Surrogate-model predictions

Formula; Case; Functional; Remark; (-2/-3) level relative to the valence band maximum [eV]
m-hafnia; pair made of indium replacing hafnium and an interstitial vanadium atom; surrogate HSE; shallow levels aren't counted; 5.48